Formula & Symmetry & Case & Theory & Remark & Result \\
\hline
C₁₃H₉N₃O₂ & No. 9 & at a temperature of 300 K & ML-r²SCAN & - & lattice contribution to thermal conductivity in the isotopically pure limit 1.50 W m⁻¹ K⁻¹ \\
In₂Tl₂Rb₄Se₇S & No. 121 & - & ML-HSE06 & - & estimated VBM–CBM gap 2.07 eV \\
amorphous Co41B30Zr22Y7 oxide & - & - & ML-r2SCAN with HSE06's shift & a learned potential made the glass; this method failed a lab check & estimated Tauc optical gap 4.34 eV \\
Y₄LaAs₅ & No. 12 & - & ML-r2SCAN+rVV10 & - & estimated VBM–CBM gap 0.00 eV \\
Al₂₆.₉Ge₁₀.₄Sr₂.₈O₅₁.₅N₈.₄ glass & - & - & ML-HSE06 & a learned potential made the glass & estimated bandgap energy with band tails included 4.14 eV \\
USc₂Cs₂Te₆ & No. 12 & - & ML-r2SCAN+rVV10 & without LO-TO splitting & top zone-centre optical mode 217 cm^-1 \\
C12H24CdN10O10 & P-1 & - & ML-r2SCAN and r2SCAN+rVV10 & - & electronic contribution to the dielectric constant 2.66 \\
HfBa₆Te₄S₆ & No. 147 & (32̄1̄1) surface & an ML model of the study of adsorption in HSE06+D4 (starting from r2SCAN's structures) & - & O adsorption energy (HSE06+D4) 0.67 eV \\
HgPO₃F & No. 2 & - & ML-GW (G₀W₀@r2SCAN) & - & estimated VBM–CBM gap 4.62 eV \\
Ti₂RaGe₄H₄Se₂O₂₁ & No. 87 & - & ML-GW (G₀W₀@r2SCAN) & - & estimated VBM–CBM gap 5.76 eV \\
W₂Ni₂Hf & No. 139 & - & ML-r²SCAN & - & direction-averaged coefficient of linear thermal expansion (CLTE) at 300 K 6.9 ppm/°C \\
GaSi₂₃ & No. 223 & (110) surface & ML-r²SCAN & - & γ_surf 1.17 J/m² \\
La2BiRuN4O & P1 & (10-1) surface & ML-r²SCAN & - & γ_surf 0.76 J/m² \\
H₃BN₂ & No. 15 & - & ML-r2SCAN+rVV10 & - & formation enthalpy -0.54 eV per atom \\
Ba3CaSi2 & Ibam & La on Ba's site & ML-r2SCAN with HSE06 band edges & further charges may be stable & (1+/0) thermodynamic transition level above the valence band edge 0.32 eV \\
Si₁₋ₓGeₓ (x = 0.75)/Si₀.₅Ge₀.₃₇₅Sn₀.₁₂₅ heterojunction, strained to Si₀.₇₅Ge₀.₂₅ (001) & - & - & ML-HSE06+SOC & this method failed a lab check & conduction band offset of the second layer with respect to the first layer -0.17 eV \\
HfTe₂ (0001) [P3̄m1] contact to Ba₂OTe (001) [P4/nmm] & - & - & ML-r2SCAN+rVV10 with HSE06 band edges & this method failed a lab check & Schottky barrier height for electrons 2.23 eV \\
Pt₃RhMn & No. 63 & (130) surface & ML-r²SCAN & - & γ_surf 1.92 J/m² \\
La₄SeS₃Cl₄O₁₂ & No. 2 & - & ML-r²SCAN & - & electronic contribution to the dielectric constant 3.35 \\
FeN₂O₆ & No. 2 & (011̄) surface & ML-r2SCAN+U+rVV10 & - & VBM depth below vacuum 6.74 eV \\
TaCdSbO₆ & No. 8 & (010) surface & ML-r²SCAN & - & ΔE_H₂O* (r2SCAN) -1.37 eV \\
Ta₂Se₃ (101̄) [P2₁/m] covered by CuGaS₂ (101) [I4̄2d] & - & - & ML-r2SCAN+rVV10 & this method failed a lab check & work of separation W_sep 0.45 J/m² \\
Pd₇Ni₂Te & No. 12 & - & ML-r²SCAN & - & estimated VBM–CBM gap 0.00 eV \\
HfO₂ & No. 14 & Ta substituting for Hf & ML-HSE06 & further charges may be stable & acceptor ionization energy (0/1-) 5.12 eV \\